Predictions of a model fitted to DFT for possibly hypothetical materials (not simulated directly)

C2/c calcium dialuminate (111̄) with a R3̄ chromium germanium telluride (0001) overlayer / ML-r2SCAN+rVV10 with HSE06 band edges / valence offset (film less substrate) 1.73 eV
P21/c ZrO2(11-1) on F-43m HfPdSn(100) / ML-r2SCAN+rVV10 with HSE06 band edges / valence offset (film less substrate) -3.96 eV